Approximate values from a learned model for possibly hypothetical materials (not first-principles results).

[ML-r2SCAN] Au1 Cu1 Ti6 [Pm-3]: ħω_p = 2.54 eV
[ML-HSE06 + SOC] Al0.5Ga0.5As0.25P0.75/Ge on GaAs(001) (remark: this method failed a lab check): electron barrier from the first layer into the second layer = 0.07 eV
[ML-r2SCAN] amorphous La–Hf–O (33.5 at.% La, 5.4 at.% Hf and 61.1 at.% O) (remark: a learned potential made the glass): εs = 26.0
[ML-r2SCAN] Ag3 In1 [I4/mmm]: ħω_p = 8.42 eV
[an ML model of a learned potential] amorphous SiTeSe (atomic ratio Si:Te:Se = 21:52:27): mass density ρm = 4.33 g cm⁻³
[ML-r2SCAN] amorphous Si–Al–Sc–O–N (29.8 at.% Si, 3.5 at.% Al, 2.1 at.% Sc, 57.4 at.% O and 7.1 at.% N) (remark: a learned potential made the glass): formation energy per atom (ΔEf) = -2.72 eV per atom
[ML-HSE06] Bi2 Ca2 O5 [Cmc21], Li_Ca (remark: further charges may be stable): acceptor level (0/-1) above Ev = 0.61 eV
[ML-r²SCAN+rVV10] Ru1 Sr2 [Pnnm]: bulk modulus = 29.5 GPa
[ML-PBEsol] In4 Mg2 Pd1 [I41/amd]: bulk modulus = 60 GPa
[ML-r²SCAN+rVV10] Rb2NaTaS4 [P-1]: effective mass of electrons = 2.13 m_e
[an ML model of a learned potential] amorphous Si–Sc–O (29.1 at.% Si, 5.1 at.% Sc and 65.8 at.% O): mass density ρm = 2.33 g cm⁻³
[ML-HSE06 + SOC] In0.25Ga0.75As0.75Sb0.25/In0.3125Al0.6875As0.9375P0.0625 heterostructure (substrate: InP(001)) (remark: this method failed a lab check): hole barrier from the first layer into the second layer = 0.57 eV